Machine-learning estimates, not calculations

## orthorhombic MoO3(100)/tetragonal InGaSb2(100) [zincblende (110)] interface
ML-estimated r2SCAN+rVV10 results
work of separation per unit area: 0.38 J m-2

## orthorhombic Ag2BaSnSe4(010)/rhombohedral InSe(0001) interface
ML-estimated r2SCAN+rVV10 results
work of separation per unit area: 0.22 J m-2

## I4/mmm Ca4P2O(001) on Fm-3m CaF2(111)
ML-estimated r2SCAN+rVV10 results
work of separation per unit area: 0.61 J m-2

## hexagonal MoTe2(0001)/tetragonal ZnF2(110) interface
ML-estimated r2SCAN+rVV10 results
work of separation per unit area: 0.29 J m-2

## tetragonal K2MgH4(001)/cubic SrTiO3(100) interface
ML-estimated r2SCAN+rVV10 results
work of separation per unit area: 1.72 J m-2

## hexagonal Hf(0001)/orthorhombic Ru2Si(001) interface
ML-estimated r2SCAN+rVV10 results
work of separation per unit area: 5.01 J m-2

## P63/mmc Zn(0001) on Fm-3m PbTe(110)
ML-estimated r2SCAN+rVV10 results
remark: this method failed a lab check: work of separation
work of separation per unit area: 0.62 J m-2

## hexagonal C(0001)/cubic VH2(111) interface
ML-estimated r2SCAN+rVV10 results
work of separation per unit area: 0.44 J m-2

## Pm-3m RuAl(111) on Pm-3m ScRh3(111)
ML-estimated r2SCAN+rVV10 results
work of separation per unit area: 4.11 J m-2

## Pmn21 TaIrTe4(001) on Fm-3m Ni(111)
ML-estimated r2SCAN+rVV10 results
work of separation per unit area: 1.63 J m-2

## orthorhombic Hf3AlN(001)/cubic Pt(111) interface
ML-estimated r2SCAN+rVV10 results
work of separation per unit area: 5.27 J m-2

## tetragonal Zr5Te4(110)/hexagonal LaCu2(10-10) interface
ML-estimated r2SCAN+rVV10 results
work of separation per unit area: 1.52 J m-2

## orthorhombic ScGe2(001)/cubic Al(111) interface
ML-estimated r2SCAN+rVV10 results
work of separation per unit area: 1.89 J m-2

## cubic Co2FeAl(110)/trigonal Ba3MgNb2O9(10-12) interface
ML-estimated r2SCAN+rVV10 results
remark: this method failed a lab check: work of separation
work of separation per unit area: 1.35 J m-2

## Os(0001) on KCl(110) (rock salt structure)
ML-estimated r2SCAN+rVV10 results
remark: this method failed a lab check: a work of adhesion's change between two substrates
interface separation energy: 0.58 J m-2

## Fm-3m TiN(100) on Fm-3m TmN(100)
ML-estimated r2SCAN+rVV10 results
remark: this method failed a lab check: work of separation
work of separation per unit area: 1.34 J m-2